These calculated values have been blurred a little, so none is exact.

With exchange and correlation described by approximate r2SCAN meta-GGA, the 3D migration barrier for Fe interstitial migration in zinc-blende BN (F-43m, #216, q = +2) (remark: At the highest saddle the closed shell isn't the lowest electronic state) is 3.64 eV.
As for the N-In pair (N_O–In_Ga) in beta-Ga2O3, the metastable (3+/2+) level's depth below the conduction band minimum with approximate HSE06 hybrid DFT comes out at about 3.51 eV.
Q: What is the approximate r2SCAN (Ansatz, on VASP's structure) ΔE_seg (bulk reference) for S for Si in plane 1 (site 1, with 4 Si as neighbours) at a contact of amorphous Ni0.50Si0.50 on Si, sample 3? A: -1.44 eV.
When the Sr-N pair (Sr_Hf–N_O) in ordered Hf0.5Zr0.5O2 (Pc, #7, ordered alloy structure) (remark: the host may rearrange around N_O–Sr_Hf(+6); N_O–Sr_Hf(+6) may not be converged) is treated with approximate HSE06 hybrid DFT, the metastable (6+/5+) level relative to the valence band maximum is about 0.91 eV.
